Estimates, from a fitted model

For each compound: ML-estimated band gap [eV]; ML-estimated Debye temperature θ_D [kelvins]; ML-estimated highest Raman-active frequency [meV]
KCl(IO$_{3}$)$_{4}$ 3.64 207 109
Gd$_{3}$W(BrO$_{2}$)$_{3}$ [P6$_{3}$/m, no. 176] 3.42 286 91.3
Zn$_{0.95}$Ga$_{0.05}$O [P6$_{3}$mc, no. 186] 3.31 430 72.4
Na$_{2}$FeSi$_{0.08}$Ge$_{0.92}$O$_{4}$ 2.61 392 102
CsAl$_{5}$Hg$_{4}$Te$_{12}$ 1.65 150 45.1
Rb2TiBr2F4 2.47 185 72.3
Si$_{2.88}$Ti$_{0.12}$N$_{4}$ [P31c, no. 159] 4.61 944 134
Y1.67In0.33O3 4.93 465 77.4